| Crystal | Symmetry | Case | Theory | Remark | Result |
|---|---|---|---|---|---|
| tetragonal BaYGe₂ (barium yttrium germanide) | P4/mmm | neutral vacant Y site (Va_Y), under yttrium-rich conditions | ML-DFT-r2SCAN | - | formation energy 2.4 eV |
| CdSe/In₀.₆₈₇₅Al₀.₃₁₂₅As₀.₃₇₅P₀.₆₂₅, coherently strained to (001)-oriented InP | - | - | ML-HSE06 + SOC | this method failed a lab check | hole barrier from the first layer into the second -0.3 eV |
| crystalline Hf3TiN4 on amorphous ZrO2 with 2 O/nm² between them | - | - | ML-DFT-r2SCAN | a learned potential made the glass | unrelaxed work of separation 4.6 J/m² |
| ReSi on SiGe(001) | - | - | ML-DFT-r2SCAN | - | interface energy 1.5 J/m² |
| amorphous Al₀.₄₈Ca₀.₃₃Zr₀.₁Si₀.₀₉OxNy (N/(N+O) = 0.32) | - | - | ML-r²SCAN with HSE06's shift | a learned potential made the glass; this method failed a lab check | predicted Tauc gap 4.2 eV |
| orthorhombic Li₂TlO₂ (lithium thallium oxide) | Immm | - | ML-DFT-HSE06 | - | predicted band gap 2.1 eV |
| tetragonal CsTa(PO₄)₂ | P4/mmm | - | ML-r²SCAN+rVV10 | - | predicted band gap 3.7 eV |
| rhombohedral MnZr(CO₃)₂ | R3̄ | - | ML-r²SCAN+U and HSE06 | - | electronic permittivity 3.3 |
| trigonal BaFeBiO₆ (barium iron bismuth oxide) | P312 | at a temperature of 300 K | ML-r²SCAN+U | - | isotopically pure lattice thermal conductivity 4 W/(m K) |
| hexagonal intermetallic SrCu₂Al₃ | P6/mmm | - | ML-DFT-r2SCAN | - | plasma energy in r2SCAN 5.5 eV |
| Ni₃S₂(101̄1)/cubic C(110) interface | - | - | ML-r²SCAN+rVV10 with HSE06 band edges | this method failed a lab check | electron barrier 4.0 eV |
| interface between Sb₃Zr and a-ZrO₂ | - | - | ML-DFT-r2SCAN | a learned potential made the glass | unrelaxed work of separation 1.0 J/m² |
| orthorhombic Ba₃SrCd₄Se₂S₆ | P2₁2₁2₁ | vacant Se site (Va_Se), optimal growth conditions for forming the defect | ML-r²SCAN+rVV10 with HSE06 band edges | further charges may be stable | formation energy with Fermi level in mid gap 1.1 eV |
| rhombohedral Sr₁₅Ni₅O₂₄ (strontium nickel oxide) | R32 | - | ML-DFT-r2SCAN | - | formation energy -2.4 eV per atom |
| tetragonal TbPd₂Si₂ (terbium palladium silicide) | I4/mmm | - | ML-DFT-r2SCAN | 4f levels left out | predicted band gap 0.0 eV |
| tetragonal Ba₄HfO₆ (barium hafnium oxide) | I4/mmm | - | ML-r²SCAN0 | - | static dielectric constant 26 |